Learned estimates of DFT results

CuAs2O6 [C2/c], neutral As vacancy, As-rich by ML-DFT (r2SCAN) => E_f 7.11 eV
tetragonal CuCrMoO6 [P4_2nm], neutral chromium vacancy (V_Cr), in the chromium-rich limit by ML-r2SCAN+U => E_f 8.21 eV
orthorhombic Mn2GeS4 [Pnma], neutral sulfur vacancy (V_S), in the sulfur-rich limit by ML-r2SCAN+D4 => E_f 1.79 eV
gamma-pentaniobium trisilicide, neutral silicon vacancy (V_Si), in the silicon-rich limit by ML-DFT (r2SCAN) => E_f 3.56 eV
rhombohedral Zn6Ge5 [R-3c], neutral germanium vacancy (V_Ge), in the germanium-rich limit by ML-DFT (r2SCAN) => E_f 1.14 eV
cubic Zr7Sc7Ge3N4O7 [P-43m], neutral oxygen vacancy (V_O), in the oxygen-rich limit by ML-DFT (r2SCAN) => E_f 6.04 eV
orthorhombic KGaH4 (potassium tetrahydrogallate) [Pnma], neutral gallium vacancy (V_Ga), in the gallium-rich limit by ML-DFT (r2SCAN) => E_f 2.11 eV
trigonal Zn2AlAsTe2 [P3m1], neutral tellurium vacancy (V_Te), in the tellurium-rich limit by ML-DFT (r2SCAN) => E_f 3.20 eV